- BaLu2O4 (Cmcm): ML-r²SCAN static k value 19.4
- Zr<sub>3</sub>Ti<sub>8</sub>Sn<sub>5</sub>N<sub>4</sub>O<sub>21</sub> (P2<sub>1</sub>): ML-r²SCAN static k value 29.1
- AlGeAs (P3m1): ML-r²SCAN static k value 12.0
- Cu<sub>2</sub>HfSe<sub>3</sub> (copper hafnium selenide) (Pnma): ML-r²SCAN and r²SCAN+rVV10 static k value 16.0